Machine-learning estimates for real and hypothetical materials (not simulated directly)

BeAs2O4 (No. 135) was studied in ML-r²SCAN, where its effective hole mass equals 2.12 m₀.

Within ML-r²SCAN+rVV10, Hg3MgBr2F6 (No. 12) is found to have an effective hole mass of 2.45 m₀.

Within ML-r²SCAN+U, Ba10V5Cr5O28 (No. 66) is found to have an effective hole mass of 12.9 m₀.

Within ML-r²SCAN+U, RaMn8Si10O30 (No. 1) is found to have an effective hole mass of 18.2 m₀.

Within ML-r²SCAN+rVV10, averaged at 300 K, GeSc2Te4 (Pnma) is found to have a ⟨m_h*⟩ of 0.55 m₀.

Within ML-r²SCAN+rVV10, C4H12Br5N (C2/c) is found to have an effective hole mass of 3.7 m₀.

C10H10CaO8Sb2 (No. 2) was studied in ML-r²SCAN+rVV10, where its effective hole mass equals 6.6 m₀.

Zn3UN4 (No. 139) was studied in ML-r²SCAN, where its effective hole mass equals 0.73 m₀.

NbO(TeO3) (No. 14) was studied in ML-r²SCAN+U, where its effective hole mass equals 3.12 m₀.

KGdCdIrCl8 (No. 149) was studied in ML-r²SCAN+rVV10, where its effective hole mass equals 11.6 m₀.

Within ML-r²SCAN, YScGe6N10 (No. 33) is found to have an effective hole mass of 3.6 m₀.

Rb2CdP2Te6 (No. 14) was studied in ML-r²SCAN+rVV10, where its effective hole mass equals 1.32 m₀.